These calculated values have been blurred a little, so none is exact

approximate HSE06 gives the Be-on-B substitution paired with substitutional Be on the B site at nearest-neighbour distance in cubic BN a binding energy for Be_B(-1) + Be_B(-1) + h⁺ → Be_B–Be_B(-1) of 0.9 eV.
approximate HSE06 predicts that a single C vacancy directly beside the N_C substitutional defect in 3C-SiC has a fixed-charge binding energy for N_C(+1) + v_C(+2) → N_C–v_C(+3) of -0.66 eV.
approximate HSE06 gives tantalum at a hafnium site next to an extra, interstitial nitrogen atom in monoclinic HfO2 (remark: Ta_Hf–N_i(-2) can rearrange into a lower defect; Ta_Hf–N_i can rearrange into a lower defect) a ε(0/-2) above the valence band maximum of 3.26 eV.
approximate HSE06 predicts that Zn substituting for Si and the Zn_Si substitutional defect on neighbouring sites in diamond cubic Si (space group Fd-3m) has a complex binding energy, Zn_Si(-1) + Zn_Si(0) → Zn_Si–Zn_Si(-1) of 1.8 eV.
approximate HSE06 predicts that Hf_Ga–V_Ga pair [-2] in GaN (space group P63mc) (wurtzite) has a migration barrier (within the (0 0 1) plane) of 2.76 eV.